Estimated by a model fitted to DFT

a film of MoTe2(0001) [P6_3/mmc] on BaS(100) [Fm-3m] was studied in ML-predicted r²SCAN+rVV10, where its work of separation equals 0.38 J/m². a film of Al(110) [Fm-3m] on TaN(10-10) [P-6m2] was studied in ML-predicted r²SCAN+rVV10, where its work of separation equals 2.25 J/m². Within ML-predicted r²SCAN+rVV10, a film of MnGa(001) [P4/mmm] on Au(110) [Fm-3m] is found to have a work of separation of 3.44 J/m². Within ML-predicted r²SCAN+rVV10, P-31c Ti6O(0001) on P-3m1 Ni2In3(0001) is found to have a work of separation of 3.15 J/m².